crystal  space group  theory  shear modulus [GPa]
In3Ag10Sn10Pt2  P422  ML-r2SCAN  21.1